Machine-learning estimates, not calculations

The complex formed by a substitutional O dopant and a substitutional B dopant (O_Si–B_Si) in c-Si was studied in ML-estimated HSE (remark: shallow levels aren't counted), where its (+1/0) thermodynamic transition level above the valence band edge equals 0.62 eV.